# Predictions of a model fitted to DFT for real and hypothetical materials (not calculations)

Compound & Space group & System & Functional & Remark & Result \\
\hline
WSi2 (001) (I4/mmm)/GaSe (0001) (P-6m2) interface & - & - & ML-r2SCAN+rVV10 with HSE06 band edges & this method failed a lab check & electron barrier 0.72 eV \\
Th2Sr3Al & R-3m & (10-11) surface & ML-DFT (r2SCAN) & - & surface energy 0.60 J/m2 \\